README: all listed values are machine-learned estimates of what the stated method would give and should not be cited as calculations or measurements. Some random noise has been added.

For Bi on Si's site next to interstitial Zn in zinc-blende SiGe (F-43m, an ordered alloy), the pairing energy (positive if bound) for neutral defects expected from surrogate DFT-HSE06 is 0.4 eV.
Estimated E$_{bind}$ (> 0 is attractive) for neutral pair from neutral constituents for a substitutional beryllium impurity at the zirconium site next to chlorine at an interstitial site in zircon-type ZrSiO$_{4}$ (surrogate DFT-HSE06): 4.8 eV.
Note on the Rh(001)/orthorhombic perovskite-structured CaTiO3(100) stack with 8.6e14 atoms/cm² of B between the layers (remark: not checked against measurements): separation energy per unit area (after relaxation, impurity kept on the side that minimizes the energy) with surrogate DFT-r2SCAN is about 1.55 J m-2.
Note that the surrogate DFT-HSE06 complex binding energy (isolated defects minus complex) for neutral pair from neutral constituents for a Cu substitutional on B adjacent to a Se substitutional on N in boron nitride (F4̄3m) is 4.2 eV.
Question: For an overlayer of CuZn(110) on FeSi-structured CoSi(110) with F at 1/2 monolayer coverage at the buried interface (remark: this method has passed no lab check, and failed one on pairs that react), what is the impurity-modified work of separation in surrogate r2SCAN+rVV10? Answer: 0.6 J m-2.
The surrogate DFT-HSE06 number for the interstitial trapping energy (energy before capture minus energy after, neutral charge states throughout) of diamond-cubic germanium containing interstitial Ni attached to a vacant site bordered by three B in substitutional positions is 2.4 eV.
We consider molybdenum disilicide-structured WSi2(001) coated with Ag(001), with B at an areal density of 8.7 nm^-2 at the boundary (remark: not checked against measurements), for which the surrogate DFT-r2SCAN relaxed work of separation (cost per unit area of detaching the film, with the impurity on the more favourable face) is 1.5 J m-2.
In this work, the pair binding energy for neutral defects (positive = bound) for Zn on the Ge site neighboring Au on the Si site (ZnGe–AuSi) in zinc-blende Si0.5Ge0.5 (F-43m, no. 216, an ordered alloy) at the surrogate DFT-HSE06 level is 1.1 eV.
The segregation energy per dopant atom obtained with surrogate DFT-r2SCAN for an interstitial Nb atom at the plane of contact between Ta0.6Si0.4O2.3 and Si(001) (remark: an idealized interface; a learned potential made the glass) is -0.2 eV.
Method: surrogate DFT-r2SCAN; property: interface segregation energy; structure: an extra Li atom between lattice sites in the interfacial region of LaZn/SiGe(110) (remark: an idealized interface); value: about -1.26 eV.
System: a layer of Be(0001) on a substrate of rutile-structured MgF2(101) with 1.1e15 atoms/cm² of Zr sandwiched between them (remark: this method failed a lab check: a work of adhesion's change between two substrates); functional: surrogate r2SCAN+rVV10; relaxed work of separation (impurity left on the energetically preferred surface): 1.2 J m-2.
Surrogate DFT-HSE06 predicts the pair binding energy (positive = bound) for neutral pair from neutral constituents for a missing As atom adjacent to Ti incorporated on the Al sublattice (v_As–Ti_Al) in zinc-blende aluminum arsenide to be 1.1 eV.
As for Ni on Si's site next to interstitial Zn in zinc-blende SiGe (F-43m, an ordered alloy), the Eb (neutral pair from neutral constituents, positive means attraction) with surrogate DFT-HSE06 comes out at about 1.75 eV.
Here the binding energy (positive if they attract) (between neutral defects) for Nb_i-Br_C in 4H-SiC is given by surrogate DFT-HSE06 as 1.36 eV.
In surrogate DFT-HSE06, the complex binding energy (neutral defects, positive if bound) associated with the vacancy–phosphorus complex (V_{B}–P_{B}) in zinc-blende BN is about 5.49 eV.
Surrogate DFT-HSE06 | a substitutional tin impurity at the zinc site next to a substitutional platinum impurity at the zinc site (Sn_Zn–Pt_Zn) in cubic ZnSe | binding energy (positive if they attract) (between neutral defects) | about 1.4 eV
